Estimates for ideal, clean interfaces

- P213 PtAl(100) on Pm-3m YPd3(111): estimated r2SCAN+rVV10 work of separation 3 J/m²
- face-centered cubic Pd(110)/rhombohedral RbSmO₂(0001) interface: estimated r2SCAN+rVV10 (remark: this method failed a lab check: work of separation) work of separation 0.7 J/m²
- P6/mmm MgB2(10-11) on Fm-3m ErSb(100): estimated r2SCAN+rVV10 work of separation 1.4 J/m²
- tetragonal TaP(001)/rock-salt NiO(100) interface: estimated r2SCAN+rVV10 (remark: this method failed a lab check: work of separation) work of separation 1.8 J/m²
- rhombohedral Al₄C₃(0001)/antifluorite K₂Te(110) interface: estimated r2SCAN+rVV10 work of separation 0.4 J/m²
- TiO₂(110) [P4₂/mnm]/monoclinic Ta₂O₅(100) interface: estimated r2SCAN+rVV10 work of separation 1 J/m²
- hexagonal Pt₂B(0001)/rhombohedral LaAlO₃(10-14) interface: estimated r2SCAN+rVV10 (remark: this method failed a lab check: work of separation) work of separation 1.4 J/m²
- tetragonal Hf₂Si(001)/tetragonal Ba₂SnO₄(001) interface: estimated r2SCAN+rVV10 (remark: this method failed a lab check: work of separation) work of separation 1.4 J/m²